A fitted model's guesses (not calculations)

a-Ga42Si16Se16S26 (at.%) was studied in ML-r2SCAN+rVV10 (remark: a learned potential made the glass), where its average coordination number equals 3.5.

Within ML-HSE, orthorhombic Ba3Cu6Si3B6W2O30 (space group Pnma) is found to have an αel of 47.2 Å³ per formula unit.

Within ML-r2SCAN+rVV10 and r2SCAN, monoclinic diindium pentatelluride (space group Cc) is found to have a max. e31,f (clamped film) of 1.57 C/m².

Within ML-r²SCAN, tetragonal Sc9Co4Ga3 (space group P4/mmm) is found to have a theoretical density of 4.91 g cm⁻³.

Within ML-r2SCAN+U, CuFeNb4O12 (space group Cmmm) is found to have a Debye temperature of 574 K.

Within ML-r2SCAN+rVV10, hexagonal Ac4AlTe3As2 (space group P6_3/mmc) is found to have a total DOS at the Fermi energy calculated with SOC of 0.304 per eV per atom.

orthorhombic Zn2MgMoN4 (space group Pmn2_1) was studied in ML-r²SCAN, where its estimated hydrostatic deformation potential of the gap (dE_g/dlnV) equals -1.05 eV.

Within ML-r2SCAN+rVV10 with HSE06 band edges, R-3m SrZrN2(10-14) on Cmcm Ca3VN3(010) is found to have an Ec(SrZrN2) - Ec(Ca3VN3) of -0.97 eV.

Within ML-r²SCAN, Eu3ZnIn2Ga2P7 (space group C2) is found to have a spin polarization at EF of 96 %.

Within ML-r2SCAN+rVV10 shifted to the HSE06 gap, C6H8AtNi (space group Pnma) is found to have an absorption coefficient at 589 nm from direct transitions of 0.0 per μm.

Within ML-r2SCAN+rVV10, trigonal Hf3Te2S4 (space group P3m1) is found to have an inverse volume compressibility of 25 GPa.

hexagonal CaTaTiSi6 (space group P6/mmm) was studied in ML-r²SCAN, where its Im(ε) at 633 nm equals 19.7.

tetragonal YPd5In4 (space group P4/mmm) was studied in ML-r²SCAN, where its vt equals 1.81 km s⁻¹.

Within ML-r²SCAN, tetragonal La5Ir4Pd (space group P4/mmm) is found to have an interband ε2 at 1.5 eV of 26.8.

Na3OTe2 (space group I4/mmm) was studied in ML-r2SCAN+rVV10, where its total DOS at the Fermi energy calculated with SOC equals 0.222 per eV per atom.

Within ML-r2SCAN+rVV10, NbSb2(001) deposited on Ag3Sn(100) is found to have a work function of NbSb2 minus that of Ag3Sn of -0.91 eV.